Approximate values from a learned model for materials that may not exist (not simulated directly)

When a Sb atom occupying a Sn lattice site in silver beryllium tin selenide (Ag2BeSnSe4) [I-4, no. 82] (in the growth environment that most promotes this defect) is calculated with ML-r2SCAN+rVV10 with HSE06 band edges (remark: further charges may be stable), the defect formation energy E^f for a mid-gap Fermi level is 0.72 eV.
When La2ZnO4 [C2/m] is calculated with ML-HSE, the ion-clamped dielectric constant is 3.67.
We ran ML-r²SCAN on the (131) surface plane of ruthenium aluminum boride (Ru3Al2B2) [Cmmm, no. 65] and found that its WF is 4.84 eV.
When zinc rhodium sulfide (ZnRhS) [F-43m, no. 216] is calculated with ML-r²SCAN, the unscreened plasma frequency is 4.88 eV.
When the (101) surface plane of intermetallic MoGa2 [P4/mmm, no. 123] is calculated with ML-r²SCAN, the specific surface energy is 1.66 J/m2.
When lead niobium oxide (PbNb8O21) [P2/c, no. 13] is calculated with ML-r²SCAN, the shear elastic modulus is 61 GPa.
When the (0001) surface plane of trigonal iron thiogallate is calculated with ML-r2SCAN+rVV10, the specific surface energy is 0.13 J/m2.
We ran ML-r²SCAN on scandium yttrium nitride (Sc2Y6N7) [R-3m, no. 166] and found that its shear elastic modulus is 107 GPa.
We ran ML-r²SCAN on Ba4Mg6Sc2Ta2Au [Cmcm, no. 63] and found that its unscreened plasma frequency is 2.01 eV.
When the junction between In0.1875Al0.625Ga0.1875P and InxAl1−xAs (x = 0.1875) grown on AlP0.5625Sb0.4375(001) is calculated with ML-HSE06 + SOC (remark: this method failed a lab check), the conduction-band edge of In0.1875Al0.8125As above that of In0.1875Al0.625Ga0.1875P is 0.34 eV.
We ran ML-r2SCAN+U+rVV10 on K2Mn3Br2H6 [P6/mmm] and found that its E_form is -0.57 eV atom⁻¹.
When Zr3Ni2O [P-1] is calculated with ML-r2SCAN, quasi-harmonic to first order, the αV/3 at room temperature (r2SCAN) is 8.9 ppm/K.